Approximate values: calculated results with some random noise added.

With the approximate DFT-r2SCAN functional, the transition level above valence band (+6/+4) for a S dopant on an O site next to a C dopant on an O site in monoclinic gallium(III) oxide (remark: C_O–S_O(+6) may not be converged; C_O–S_O(+4) may not be converged; the host may rearrange around C_O–S_O(+4); the host may rearrange around C_O–S_O(+6)) works out to 0.67 eV.
In the approximate DFT-HSE06 description of a N dopant on a S site next to a N dopant on a S site in 2H-tungsten disulfide (P6$_3$/mmc, hexagonal) (remark: N_S–N_S(-1) has its parts in two layers), the transition level above valence band (0/-1) is 0.38 eV.
Estimated transition level above valence band (+1/-1) for an O self-interstitial next to a Ta dopant on a Hf site in HZO (Pc, monoclinic, an ordered alloy) (approximate PBE0): 2.72 eV.
The transition level above valence band (0/-1) for the Ga vacancy next to a Si dopant on a Ga site in 3C-gallium phosphide (remark: Si_Ga–v_Ga can rearrange into a lower defect), according to approximate DFT-r2SCAN, is 0.50 eV.
The predicted transition level above valence band (+6/+3) for C on O's site next to a vacancy of O in HfZrO4 (Pc, an ordered alloy) (remark: the host may rearrange around C_O–v_O(+6); C_O–v_O(+6) may not be converged), using approximate DFT-r2SCAN, is 1.67 eV.
